Ti$_{2}$Co$_{2}$Sn [P4/mbm, no. 127] by ML-r2SCAN => elastic tensor component C$_{66}$ 89.0 GPa